Learned estimates of DFT results for real and hypothetical materials (not first-principles results).

ML-r²SCAN run on Mn₃NiSi₄ (space group R3, rhombohedral), V(Si) (q = 0), in the silicon-rich limit finished: defect formation energy = 1.6 eV
ML-r²SCAN run on Re₂TaC₂ (space group C2/c, monoclinic), V(C) (q = 0), in the carbon-rich limit finished: defect formation energy = 1.1 eV
ML-r²SCAN run on SnTaO₄ (space group I4₁md, tetragonal), V(O) (q = 0), in the oxygen-rich limit finished: defect formation energy = 4.1 eV
ML-r²SCAN run on Li2CdGeSe4 (space group Pmn21), neutral Li vacancy, Li-rich finished: defect formation energy = 3.2 eV